Estimates for ideal, clean interfaces

At the ML-estimated r2SCAN+rVV10 level, Cu(100) (Fm-3m) on top of RuO2(101) (P42/mnm) shows an interfacial work of separation of 1.95 J/m2.
According to ML-estimated r2SCAN+rVV10, PbTe(111) (Fm-3m) on top of Ca5P3O12F(0001) (P63/m) has an interfacial work of separation of 0.5 J/m2.
At the ML-estimated r2SCAN+rVV10 level, Lu(10-10) (P63/mmc) on top of FeRh(100) (Pm-3m) shows an interfacial work of separation of 4.01 J/m2.
At the ML-estimated r2SCAN+rVV10 level, TiGa3(112) (I4/mmm) on top of Si2N2O(100) (Cmc21) (remark: this method failed a lab check: work of separation) shows an interfacial work of separation of 2.7 J/m2.
According to ML-estimated r2SCAN+rVV10, P63/mcm Sc5Ge3(0001) on P63/mcm Zr5Al3C(0001) has an interfacial work of separation of 3.78 J/m2.
According to ML-estimated r2SCAN+rVV10, Cr2AlC(0001) (P63/mmc) on top of Cr(100) (Im-3m) has an interfacial work of separation of 4.26 J/m2.
At the ML-estimated r2SCAN+rVV10 level, P42/n Hf3Ge(100) on Fm-3m TiN(100) shows an interfacial work of separation of 2.77 J/m2.
At the ML-estimated r2SCAN+rVV10 level, Rh(111) (Fm-3m) on top of NbO(100) (Pm-3m) shows an interfacial work of separation of 5.13 J/m2.